Estimates for ideal, clean interfaces

At the ML-predicted r2SCAN+rVV10 level, the interface between Hf (0001) and TiN (110) (remark: this method has passed no lab check, and failed one on pairs that react) shows an ideal work of separation of 4.07 J m⁻².
According to ML-predicted r2SCAN+rVV10, HoTl (111)/Na2S (111) (remark: this method failed a lab check: work of separation) has an ideal work of separation of 0.7 J m⁻².
According to ML-predicted r2SCAN+rVV10, P42/mnm MgF2(100) on F-43m YNiSb(110) has an ideal work of separation of 0.61 J m⁻².
At the ML-predicted r2SCAN+rVV10 level, Pt2B (0001)/Ta2Si (211) shows an ideal work of separation of 4.4 J m⁻².
According to ML-predicted r2SCAN+rVV10, NiSb (10-11)/LaGa2 (10-11) has an ideal work of separation of 2.19 J m⁻².
According to ML-predicted r2SCAN+rVV10, NiSb (10-10)/BeP2 (110) (remark: this method failed a lab check: work of separation) has an ideal work of separation of 0.72 J m⁻².
According to ML-predicted r2SCAN+rVV10, Pm-3m CsAu(110) on F-43m SiC(110) has an ideal work of separation of 1.16 J m⁻².
At the ML-predicted r2SCAN+rVV10 level, IrO2 (110)/Cr (100) shows an ideal work of separation of 4.59 J m⁻².
At the ML-predicted r2SCAN+rVV10 level, P63/mcm Zr5Si3(10-10) on P63/mmc Hf3Al3C5(0001) shows an ideal work of separation of 3.01 J m⁻².
According to ML-predicted r2SCAN+rVV10, NdHg (100)/Cu2CdSnS4 (001) (remark: this method failed a lab check: work of separation) has an ideal work of separation of 3.15 J m⁻².
At the ML-predicted r2SCAN+rVV10 level, Pm-3n V3Sn(110) on Pm-3m LaMg(111) shows an ideal work of separation of 3.03 J m⁻².
At the ML-predicted r2SCAN+rVV10 level, P63/mmc Ti3Al(0001) on R-3 ZnPdF6(0001) (remark: this method failed a lab check: work of separation) shows an ideal work of separation of 8.23 J m⁻².